Provenance: each value below was estimated by a machine-learned model emulating the named method, and none was calculated or measured. Some random noise has been added.

Applied to a dopant-vacancy complex of composition Si4V in germanium after capturing interstitial Cu (remark: all defects neutral), ML-HSE06 gives the binding energy of the added interstitial as 3.60 eV.
With exchange and correlation described by ML-HSE06, the binding energy (energy released when two neutral defects form a neutral pair) for the nearest-neighbour configuration of an extra Hf atom between lattice sites and a single N interstitial in SiGe, ordered as zinc blende (the real alloy is random) is 2.3 eV.
Note on an interstitial Na atom bound to the vacancy-dopant cluster Be2V in germanium: interstitial binding energy (relative to the existing neutral cluster and a distant neutral interstitial, positive if bound) with ML-HSE06 is about 2.7 eV.
ML-HSE06 | the Ga monovacancy adjacent to Au on the Ga sublattice in GaSb (F-43m) | defect binding energy (pair and separate parts all uncharged, positive means bound) | about 0.1 eV
Based on ML-r2SCAN, the segregation energy (energy change on moving the dopant from inside the semiconductor to its most stable interface site) for Zr3Si2 on Ge(111) with Si on a host lattice site at the interface (remark: an idealized interface) is estimated at -0.3 eV.
The predicted relaxed separation work (lower of the values for leaving the impurity on the film or on the substrate) for La(001)/YF3(010) (β-YF3 structure) with 4.8e14 O atoms per square centimetre between film and substrate (remark: this method failed a lab check: a work of adhesion's change between two substrates), using ML-r2SCAN+rVV10, is 0.8 J/m2.
In ML-r2SCAN, the relaxed separation energy per unit area associated with an interface holding 11.0 atoms of Cl per square nanometre between W(110) and NbO(110) (niobium monoxide structure) (remark: not checked against measurements) is about 1.5 J/m2.
Based on ML-HSE06, the pair binding energy for wurtzite BeO containing Re occupying one Be site and Re on the Be sublattice as nearest neighbours (remark: all defects neutral) is estimated at 2.4 eV.
Estimated relaxed work of separation (impurity left on the energetically preferred surface) for a film of Mo(110) on BaO-ended BaTiO3(001) (cubic perovskite structure) with O at a dose of 1.3e15 cm^-2 at the interface (remark: this method failed a lab check: a work of adhesion's change between two substrates) (ML-r2SCAN+rVV10): about 1.1 J/m2.
In the case of a complex of one Be atom in place of a host Si atom and Mg on the Ge sublattice at nearest-neighbour separation in SiGe, ordered as zinc blende (the real alloy is random), the binding energy (neutral pair relative to its separate neutral parts, positive if bound) from ML-HSE06 is 1.2 eV.
ML-r2SCAN interface segregation energy for the HfMo2 (relaxed from COD 1522747)/Si(001) heterointerface hosting an extra Fe atom between lattice sites (remark: an idealized interface): -2.3 eV.
The neutral-pair binding energy (positive when the pair is more stable than its separate neutral parts) for the 1NN complex of an interstitial Ta atom with the Cl_As substitutional defect in BAs (F-43m), according to ML-HSE06, is about 1.8 eV.
